| formula | space group | system | theory | ionization energy [eV] |
|---|---|---|---|---|
| PbCs₂Te₄ | Pnma, no. 62 | (100) surface | ML-r²SCAN | 4.01 |
| Sr2Pb3O8 | C2/m | (001) surface | ML-r²SCAN | 6.05 |